Estimated by a model fitted to DFT

## aluminum arsenide AlAs, complex of a Mn interstitial and an Al monovacancy
ML-predicted DFT-HSE06 results
remark: shallow levels aren't counted
(2+/+) thermodynamic transition level above the valence band edge: 0.03 eV

## c-BAs, complex of Lu at the B position and antisite As on the B sublattice
ML-DFT-HSE06 results
binding energy of the complex for n-type limit, EF = Ec (energy cost of separating the pair): 0.1 eV

## baddeleyite-type HfO2, complex of an O monovacancy and N at the O position
estimated DFT-HSE06 results
binding energy of the complex for n-type limit, EF = Ec (energy cost of separating the pair): -0.22 eV

## 2H-MoS2 (#194), complex of Sr at the Mo position and C at the S position
estimated DFT-HSE06 results
remark: shallow levels aren't counted
(+/0) thermodynamic transition level above the valence band edge: 0.17 eV

## zircon-type ZrSiO4 (#141), Ti_i diffusion, q = +3
estimated DFT-r2SCAN results
migration barrier: 0.59 eV

## monoclinic ZrO2, complex of a Ni interstitial and Ge at the Zr position
ML-estimated DFT-HSE06 results
remark: shallow levels aren't counted
(2+/+) thermodynamic transition level above the valence band edge: 2.18 eV

## 3C-SiC (F-43m), Pd on Si's site next to interstitial F
estimated DFT-HSE06 results
remark: shallow levels aren't counted
(+/0) thermodynamic transition level above the valence band edge: 0.48 eV

## anatase TiO2 (#141), F_i diffusion, q = +1
surrogate DFT-r2SCAN results
migration barrier: 1.55 eV

## hexagonal La2O3, complex of a H interstitial and Ag at the La position
ML-DFT-HSE06 results
binding energy of the complex for neutral defects (energy cost of separating the pair): 4.54 eV

## zinc-blende Si0.5Ge0.5, complex of Sn at the Si position and B at the Ge position, alloy in an ordered configuration
ML-estimated DFT-HSE06 results
binding energy of the complex for neutral defects (energy cost of separating the pair): 0.2 eV

## low quartz (SiO2), complex of a K interstitial and P at the Si position
surrogate DFT-HSE06 results
binding energy of the complex for P_Si (q = -1) + K_i (q = +1) ⇌ (P_Si-K_i) (q = 0) (energy cost of separating the pair): 2.17 eV

## rhombohedral LaAlO3, complex of a Na interstitial and Re at the Al position
surrogate DFT-HSE06 results
remark: shallow levels aren't counted
(5+/4+) thermodynamic transition level below the conduction band edge: 3.5 eV

## Si, complex of a Ni interstitial and a N interstitial
ML-predicted DFT-HSE06 results
binding energy of the complex for neutral defects (energy cost of separating the pair): 0.76 eV

## monoclinic Ga2O3, complex of Y at the Ga position and Ca at the Ga position
surrogate DFT-HSE06 results
remark: shallow levels aren't counted
(+/0) thermodynamic transition level above the valence band edge: 0.55 eV

## diamond-cubic Ge (Fd-3m), Te on Ge's site next to interstitial H
ML-predicted DFT-HSE06 results
binding energy of the complex for Te_Ge (q = +2) + H_i (q = -1) ⇌ (Te_Ge-H_i) (q = +1) (energy cost of separating the pair): 1.3 eV

## hexagonal BN, complex of Ta at the B position and O at the N position
surrogate DFT-HSE06 results
remark: shallow levels aren't counted
(2+/+) thermodynamic transition level above the valence band edge: 1.56 eV

## β-Si3N4, complex of Sn at the Si position and Be at the Si position
surrogate DFT-HSE06 results
binding energy of the complex for Be_Si (q = -2) + Sn_Si (q = 0) ⇌ (Be_Si-Sn_Si) (q = -2) (energy cost of separating the pair): 0.13 eV

## cubic Sc2O3 (Ia-3), N on O's site next to interstitial Mn
ML-estimated DFT-HSE06 results
binding energy of the complex for n-type limit, EF = Ec (energy cost of separating the pair): 0.03 eV

## 2H-WSe2, complex of Nb at the W position and Nb at the W position
estimated DFT-HSE06 results
binding energy of the complex for neutral defects (energy cost of separating the pair): -0.16 eV

## indium gallium zinc oxide InGaZnO4 (#10), complex of a vanadium interstitial and a F interstitial, alloy in an ordered configuration
surrogate DFT-HSE06 results
binding energy of the complex for F_i (q = -1) + vanadium_i (q = +3) ⇌ (F_i-vanadium_i) (q = +2) (energy cost of separating the pair): 1.53 eV

## magnesium oxide MgO, complex of a K interstitial and Sc at the Mg position
surrogate DFT-HSE06 results
binding energy of the complex for p-type limit, EF = Ev (energy cost of separating the pair): -0.42 eV

## C (#227), complex of a Li interstitial and substitutional Be
estimated DFT-HSE06 results
binding energy of the complex for Be_C (q = 0) + Li_i (q = +1) ⇌ (Be_C-Li_i) (q = +1) (energy cost of separating the pair): 2.17 eV

## rutile GeO2 (#136), N_i diffusion, q = +2
ML-predicted DFT-r2SCAN results
migration barrier: 1.48 eV

## gallium arsenide GaAs, complex of a Mn interstitial and a Ga self-interstitial
surrogate DFT-HSE06 results
binding energy of the complex for EF = Ev + Eg/2 (energy cost of separating the pair): 0.38 eV

## α-Al2O3 (R-3c), Sn on Al's site next to interstitial H
estimated DFT-HSE06 results
binding energy of the complex for neutral defects (energy cost of separating the pair): 2.77 eV

## zinc oxide ZnO, complex of a Ni interstitial and Sc at the Zn position
ML-estimated DFT-HSE06 results
binding energy of the complex for Sc_Zn (q = +1) + Ni_i (q = 0) ⇌ (Sc_Zn-Ni_i) (q = +1) (energy cost of separating the pair): 0.07 eV

## HfSiO4 (I41/amd), Al on Hf's site next to C on Si's site
surrogate DFT-HSE06 results
binding energy of the complex for n-type limit, EF = Ec (energy cost of separating the pair): -0.34 eV

## W, vacancy-assisted diffusion of substitutional Ca on W sites
estimated DFT-r2SCAN results
migration barrier: 2.11 eV

## titanium nitride TiN, vacancy-assisted diffusion of substitutional Si on N sites
ML-predicted DFT-r2SCAN results
migration barrier: 4.56 eV

## bixbyite Y2O3, complex of a H interstitial and Mg at the Y position
ML-estimated DFT-HSE06 results
binding energy of the complex for neutral defects (energy cost of separating the pair): 4.93 eV

## aluminum nitride AlN, C_i diffusion, q = 0
ML-DFT-r2SCAN results
migration barrier: 1.86 eV

## ordered Hf0.5Zr0.5O2 (#7), complex of S at the O position and Ca at the Zr position, alloy in an ordered configuration
ML-predicted DFT-HSE06 results
binding energy of the complex for Ca_Zr (q = 0) + S_O (q = +6) ⇌ (Ca_Zr-S_O) (q = +6) (energy cost of separating the pair): 2.21 eV